ML estimates for real and hypothetical materials (not simulated directly).

Calculations on interstitial H in Na3RbO2 (space group Ibam) with ML-HSE (remark: further charges may be stable) yield a (0/−) CTL above the VBM of 3.12 eV.

With ML-HSE, we obtain for the gadolinium osmium oxide Gd3Os2O10 (space group P-1) an estimated VBM–CBM gap of 1.09 eV.